Estimated by a model fitted to DFT

formula  space group  case  theory  remark  result
zinc-blende GaAs  -  complex of Sc occupying one Ga site and substitutional Si on the Ga site at nearest-neighbour separation  ML-predicted HSE06  -  defect-pair binding energy for Sc_Ga(0) + Si_Ga(+1) → Sc_Ga–Si_Ga(+1) 0.03 eV
monoclinic ZrO2  P21/c  Al substituting for Zr in the first coordination shell of substitutional Ba on the Zr site  ML-predicted HSE06  shallow levels aren't counted  transition level below conduction band (0/-1) 4.3 eV
polar orthorhombic HfO2  Pca21  first-neighbour pair formed by one N atom in place of a host O atom and substitutional Sn on the Hf site  ML-HSE06  -  binding energy associated with N_O(+2) + Sn_Hf(0) → N_O–Sn_Hf(+2) 0.46 eV
alpha-Al2O3  R-3c  complex of Cu substituting for Al and N substituting for O  ML-estimated HSE06  -  binding energy (positive if they attract) (Fermi level at the valence band's top) 1.67 eV
wurtzite AlN  -  substitutional Na on the Al sublattice next to Zn in place of one Al atom  ML-HSE06  shallow levels aren't counted  CBM-referenced depth of ε(-1/-2) 3.9 eV
4H-SiC  P63mc  Cl_C-O_C pair  estimated HSE06  shallow levels aren't counted  energy of the +1/0 transition above the valence band top 2.56 eV
MgO  Fm-3m  nearest-neighbor pair of nickel on the magnesium site and substitutional sodium on the magnesium sublattice  estimated HSE06  shallow levels aren't counted  ε(-1/-2) − E_V 5.72 eV
2H-MoS2  -  Re on Mo's site next to interstitial N  estimated HSE06  -  binding energy for Re_Mo(+1) + N_i(-1) → Re_Mo–N_i(0) 0.86 eV
fluorite CeO2  -  chlorine substituting for oxygen paired with tin in place of one cerium atom  surrogate HSE06  -  binding energy (positive if they attract) (between neutral defects) 1.07 eV
hexagonal La2O3  -  C_La-Si_La complex  ML-predicted HSE06  -  association energy for C_La(+3) + Si_La(+1) → C_La–Si_La(+4) 0.82 eV
germanium  -  interstitial Na atom and Fe occupying one Ge site on neighbouring sites  ML-HSE06  -  charge-neutral pair binding energy 0.2 eV
HfZrO4  Pc  Li_Hf-V_Zr pair, an ordered alloy  estimated HSE06  -  binding energy with pair and constituents neutral 1.41 eV
α-quartz SiO2  -  nearest-neighbour configuration of Lu occupying one Si site and the Al_Si substitutional defect  ML-estimated HSE06  -  energy lowering upon pairing, Al_Si(-1) + Lu_Si(0) → Al_Si–Lu_Si(-1) 0.56 eV
zinc-blende GaP  F-43m  P vacancy beside a Ge_Ga substitution  ML-HSE06  -  binding energy of the neutral pair 2.11 eV
orthorhombic YF3  -  N atom at an interstitial site with charge -1  ML-r2SCAN  -  kinetic barrier to long-range diffusion 0.72 eV
hexagonal BN  -  Mn at an interstitial site paired with one Mn atom in an interstitial position at nearest-neighbour distance  ML-predicted HSE06  -  binding energy at E_F = the conduction band's bottom 1.2 eV